A fitted model's guesses for possibly hypothetical materials (not calculations).

With ML-G0W0 with spin-orbit coupling, we obtain for Pb4Po3I2 (C2/m, monoclinic) an estimated energy gap of 0.72 eV.